Output of a DFT surrogate for materials that may not exist (not calculations):

We ran ML-r2SCAN meta-GGA on a neutral nitrogen vacancy defect (VN) in ErHf3N4 (Pm-3m, #221) (in the nitrogen-rich limit) and found that its formation energy E_f is 3.67 eV.

We ran ML-r²SCAN+U on a neutral oxygen vacancy defect (VO) in Fe12Sb2O21 (P2/c, #13) (in the oxygen-rich limit) and found that its formation energy E_f is 3.24 eV.

When a neutral iron vacancy defect (VFe) in CsFe2P4 (I4/mmm, #139) (in the iron-rich limit) is calculated with ML-r2SCAN meta-GGA, the formation energy E_f is 1.51 eV.

We ran ML-r²SCAN+rVV10 on a neutral rubidium vacancy defect (VRb) in RbNaCaLu4O8 (P2/c, #13) (in the rubidium-rich limit) and found that its formation energy E_f is 3.82 eV.

When a neutral magnesium vacancy defect (VMg) in Li2Mg3Ag4F12 (Fd-3m, #227) (in the magnesium-rich limit) is calculated with ML-r²SCAN+rVV10, the formation energy E_f is 9.65 eV.

When a neutral arsenic vacancy defect (VAs) in KB4CAs3 (P63/mmc, #194) (in the arsenic-rich limit) is calculated with ML-r2SCAN meta-GGA, the formation energy E_f is 4.21 eV.

We ran ML-r²SCAN+U on a neutral francium vacancy defect (VFr) in FrTa(AsO4)2 (C2/m, #12) (in the francium-rich limit) and found that its formation energy E_f is 6.54 eV.

When a neutral cesium vacancy defect (Va_{Cs}) in Cs3VTe3Se (Pnma, #62) (in the cesium-rich limit) is calculated with ML-r²SCAN+rVV10, the formation energy E_f is 3.41 eV.

We ran ML-r2SCAN meta-GGA on a neutral Be vacancy in Mg2BeN2 (R-3m) (Be-rich) and found that its formation energy E_f is 4.86 eV.

We ran ML-r2SCAN meta-GGA on a neutral zinc vacancy defect (VZn) in Ba3Zn2Ge2 (Immm, #71) (in the zinc-rich limit) and found that its formation energy E_f is 0.80 eV.

We ran ML-r²SCAN+rVV10 on a neutral sulfur vacancy defect (VS) in LiBaAgSiS4 (I-4, #82) (in the sulfur-rich limit) and found that its formation energy E_f is 2.93 eV.

When a neutral lanthanum vacancy defect (VLa) in Ba2LaAl2In2Pd5 (Cmcm, #63) (in the lanthanum-rich limit) is calculated with ML-r2SCAN meta-GGA, the formation energy E_f is 3.29 eV.